{"compound": "Li4MgP2", "space_group": "R-3m", "system": "Te on P's site, in the growth that favours it most", "method": "ML-r2SCAN with HSE06 band edges", "remark": "further charges may be stable", "formation energy with Fermi level in mid gap [eV]": 0.3}